Estimated by a model fitted to DFT

Task: estimate the ML-predicted r²SCAN+rVV10 result for the tetragonal NbAs(001)/SiC(110) [F-43m] interface (remark: this method failed a lab check: work of separation).
Answer: ideal work of separation 4.36 J/m²

Task: estimate the ML-predicted r²SCAN+rVV10 result for the hexagonal WC(10-10)/cubic LaRh2(111) interface.
Answer: ideal work of separation 3.75 J/m²

Task: estimate the ML-predicted r²SCAN+rVV10 result for the orthorhombic YGe(001)/zircon-type TbAsO4(110) interface (remark: this method failed a lab check: work of separation).
Answer: ideal work of separation 1.16 J/m²

Q: What does ML-predicted r²SCAN+rVV10 give for the N-terminated ε-Fe2N-structured Ta2N(11−21)/Ni(001) interface (remark: this method has passed no lab check, and failed one on pairs that react)?
A: The ideal work of separation is 3.46 J/m².

Task: estimate the ML-predicted r²SCAN+rVV10 result for the fluorite-structured PbF2(110)/Sb(0001) interface (remark: this method failed a lab check: a work of adhesion's change between two substrates).
Answer: ideal work of separation 0.23 J/m²